Surrogate-model predictions

According to estimated r²SCAN+rVV10, C2/m Sc2Si2O7(110) on P-3m1 Ho2O2Se(0001) has a work of separation (WoS) of 1.31 J m-2.